Surrogate-model predictions

According to ML-HSE06, W on Hf's site next to interstitial K in polar orthorhombic HfO2 has a binding energy of the pair in charge state +1 of 0.24 eV.